Predictions of a model fitted to DFT for known or invented materials (not simulated directly):

ML-r²SCAN run on ordered Sn0.25Ge0.5Si0.25 [I-42d] finished: phonon cutoff frequency = 394 cm⁻¹
ML-r²SCAN and HSE06 run on TiSr2O4 [I-42d] finished: stiffness matrix element C12 = 55 GPa
ML-r²SCAN shifted to the HSE06 gap run on Ag3InF6 [P6/m] finished: n at 589 nm = 1.7
ML-r²SCAN run on Ti4Nb3Al [Im-3m] finished: Pugh ratio (K/G) = 3.6